Formula & Functional & Remark & Mean coordination \\
\hline
glassy Si8Sb34Se58 & ML-r²SCAN+rVV10 & a learned potential made the glass & 2.6 \\
glassy Zr42Ta4P54 & ML-r2SCAN & a learned potential made the glass & 9.2 \\
amorphous W64Na36 & ML-r2SCAN & a learned potential made the glass & 11.3 \\
melt-quenched amorphous Zr78Hf7B15 & ML-r2SCAN & a learned potential made the glass & 11.9 \\